Task: estimate the ML-r2SCAN result for the (31-2) surface of LaTm3N3 (C2/m).
Answer: workfunction 2.40 eV